Compound; Space group; Functional; L* (CIELAB colour)
ZrRuIn; Pnma; ML-r²SCAN; 77.4
Sr2CaAl; Cmcm; ML-r2SCAN+rVV10; 80.3
ErNiGa3; Cmmm; ML-r²SCAN; 75.0
Ca5Al3; Cmmm; ML-r²SCAN; 80.9
YCoRh; Imma; ML-r²SCAN; 80.8
Zr3RhPt2In2Au; Amm2; ML-r²SCAN; 78.6
Sr7Al21Pd6Au; Immm; ML-r²SCAN; 78.8
LaMo6Te8; R-3; ML-r2SCAN+rVV10; 72.3